Properties predicted by machine learning:

Cs6YAlF13 in C2 was studied in ML-r2SCAN meta-GGA, where its clamped-ion dielectric permittivity ε(∞) equals 2.43.